| formula | space group | system | theory | remark | result |
|---|---|---|---|---|---|
| two-layer NiPS3 slab | - | - | ML-r2SCAN+rVV10 | this method failed a lab check | ideal work of separation 0.276 J/m² |
| Hf2N2Se | P63/mmc | Al dopant on a Hf site | ML-hybrid DFT (HSE06) | further charges may be stable | trap level E_t − E_v (0/1-) 0.00 eV |
| amorphous Al41Mo39Zr20 oxide | - | - | ML-r2SCAN+rVV10 | a learned potential made the glass | mass density 4.57 g cm⁻³ |
| amorphous Si31.5Mg8.4O37.2N22.8 | - | - | ML-hybrid DFT (HSE06) | a learned potential made the glass | predicted electronic band gap taking tail states into account 4.39 eV |
| amorphous Ge89Mg11 oxide | - | - | ML-r2SCAN+rVV10 | a learned potential made the glass | mass density 3.79 g cm⁻³ |
| Ca3(PO4)2 | P-1 | P on Ca's site, in the growth that favours it most | ML-r2SCAN with HSE06 band edges | further charges may be stable | defect formation energy at mid-gap 2.68 eV |
| hexagonal Mg(10-10)/tetragonal ZnP2(001) stack | - | - | ML-r2SCAN+rVV10 with HSE06 band edges | this method failed a lab check | n-SBH 0.76 eV |
| Tl2Cd9In8As3Br19 | Pm-3m | - | ML-r2SCAN+rVV10 | - | bulk modulus 33.9 GPa |